Estimated by a model fitted to DFT

surrogate HSE06 predicts that molybdenum replacing a gallium atom next to substitutional tin on the gallium sublattice in β-Ga2O3 has a binding energy associated with Mo_Ga(+3) + Sn_Ga(+1) → Mo_Ga–Sn_Ga(+4) of -1.07 eV.

surrogate HSE06 gives a complex of a Ge_Al substitution and interstitial carbon in rhombohedral LaAlO3 (R-3c) a neutral complex dissociation energy of 1.47 eV.

estimated HSE06 predicts that the nearest-neighbour configuration of Mn at an interstitial site and the C-on-Si substitution in zinc-blende SiGe (an ordered alloy) has a binding energy for C_Si(0) + Mn_i(0) → C_Si–Mn_i(0) of 0.37 eV.

ML-HSE06 predicts that O at a site normally held by C next to Sc at a site normally held by C in 4H-SiC has a binding energy (positive if they attract) (O_C(0) + Sc_C(-1) → O_C–Sc_C(-1)) of 1.46 eV.

ML-predicted DFT-HSE06 predicts that Ga on Si's site next to interstitial vanadium (V, which isn't a vacancy) in diamond cubic Si (Fd-3m) has a binding energy of the complex (positive if bound) for Ga_{Si}⁻ + vanadium_{i}⁺ ⇌ (Ga_{Si}–vanadium_{i})⁰ of 0.66 eV.

surrogate HSE06 predicts that substitutional S on the N site immediately neighbouring Hf at a site normally held by Ga in wurtzite GaN has a binding energy with pair and constituents neutral of -0.75 eV.

ML-predicted HSE06 gives the nearest-neighbour configuration of a vacant O site and the Sn_Al substitutional defect in θ-Al2O3 (C2/m) a defect-pair binding energy for Sn_Al(0) + v_O(0) → Sn_Al–v_O(0) of 2.06 eV.

surrogate HSE06 predicts that a nearest-neighbor pair of an O_i interstitial and Mo substituting for Hf in m-HfO2 has a fixed-charge binding energy (q = +2) of -0.26 eV.

ML-HSE06 gives Sb on Zn's site next to Si on In's site in crystalline InGaZnO4, with Ga and Zn ordered in rows a fixed-charge binding energy for Sb_Zn(+3) + Si_In(+1) → Sb_Zn–Si_In(+4) of -0.54 eV.

estimated HSE06 predicts that In occupying one W site next to P substituting for S in bulk 2H-WS2 has a binding energy at E_F = the valence band's top of 0.44 eV.

estimated HSE06 gives cadmium substituting for lanthanum paired with germanium at a lanthanum site in hexagonal La2O3 a binding energy (positive if they attract) (Cd_La(0) + Ge_La(+1) → Cd_La–Ge_La(+1)) of 0.44 eV.

ML-estimated HSE06 gives a H_i interstitial beside niobium substituting for hafnium in HfSiO4 (I41/amd) an energy gain upon Nb_Hf(-2) + H_i(-1) → Nb_Hf–H_i(-3) of -0.13 eV.

ML-predicted HSE06 predicts that the Hf_Al-Te_As complex in zinc-blende AlAs (F-43m) has a fixed-charge binding energy for Hf_Al(0) + Te_As(+1) + e⁻ → Hf_Al–Te_As(0) of 0.36 eV.

surrogate HSE06 gives substitutional sulfur on the oxygen sublattice paired with interstitial chlorine in monoclinic ZrO2 a binding energy with pair and constituents neutral of 0.47 eV.

ML-predicted HSE06 predicts that one In atom in place of a host O atom as a nearest neighbour of a vacant In site in bixbyite In2O3 has a binding energy for E_F pinned at mid-gap of 6.18 eV.

surrogate HSE06 gives As on O's site next to interstitial C in rutile SnO2 a pair binding energy for a Fermi level at the conduction band's bottom of 1.26 eV.

estimated HSE06 gives the Co-on-Ge substitution directly beside the S_Ge substitutional defect in germanium an energy lowering upon pairing, Co_Ge(0) + S_Ge(+1) → Co_Ge–S_Ge(+1) of 1.15 eV.

estimated HSE06 gives a nearest-neighbor pair of a Ni interstitial and B on the Si site in ZrSiO4 (I41/amd) a complex binding energy for total charge +3 of 1.47 eV.

ML-HSE06 predicts that an extra Be atom between lattice sites as a nearest neighbour of the V_Hf defect in Hf0.5Zr0.5O2 in hafnia's polar orthorhombic form, with Hf and Zr in alternate (001) planes has a binding energy associated with v_Hf(-1) + Be_i(+2) → v_Hf–Be_i(+1) of 2.29 eV.

surrogate HSE06 gives substitutional Ge on the Mg sublattice beside Al on the Mg site in MgO (Fm-3m) a reaction energy gain for Al_Mg(+1) + Ge_Mg(0) → Al_Mg–Ge_Mg(+1) of 0.1 eV.

surrogate HSE06 gives Nb on Si's site next to interstitial H in α-quartz SiO2 a binding energy (positive if they attract) (Nb_Si(0) + H_i(+1) → Nb_Si–H_i(+1)) of 0.42 eV.

surrogate HSE06 gives K on Ga's site next to Si on Ga's site in In0.5Ga0.5As, with In and Ga in alternate (001) planes (the real alloy is mostly random) a binding energy of the neutral pair of 0.89 eV.

ML-HSE06 predicts that a complex of the Ge monovacancy and the La_Ge substitutional defect at nearest-neighbour separation in quartz-type GeO2 has a Fermi-level-dependent binding energy at the conduction band's bottom of -0.67 eV.

ML-predicted HSE06 gives an Al atom occupying a Zn site next to N at an O site in zincite (ZnO) a neutral-state association energy of 1.99 eV.